Estimates, from a fitted model

Columns: ML-estimated band gap [eV]; ML-estimated elastic modulus E [GPa]
Cs3Sb2I8.9Cl0.1, 2.0 16.5
AgTl2PSe4, 1.7 25.3
SF, 4.5 10.0
LuTl(CoO3)2, 1.2 199
CeVBr5O16, 3.0 37.0
ordered AlSn0.5Si0.5S3, 2.6 45.2
Al0.8B0.2HO2, 7.1 145
Li3TiMgN3 (#148), 2.7 172
Sr0.4Ca0.6O, 6.3 169
Te10PbS6 (#154), 1.0 32.5
FeSeBr, 1.4 32.1
Ge0.13Pb0.9Se0.87S0.1, 0.34 56
TlDySe2, 1.5 60
Sr0.9Ba0.1NbNO2, 2.0 231
Sr2MgTeO6, 4.3 194
Pb2Sn0.92Si0.08SbO6.5, 3.2 118
In4GeS7, 2.1 55
KLaGeTe4, 1.3 24.1
Ca3MgTe4 (#65), 3.2 62
Gd2SeSO, 3.0 113
Ba2Se2SnTe2, 1.3 35.4
Cd3O8V2, 3.1 96
RbYHgSe3, 2.4 42.7
Rb1.66Fe1.2Ti6.8O16, 2.0 147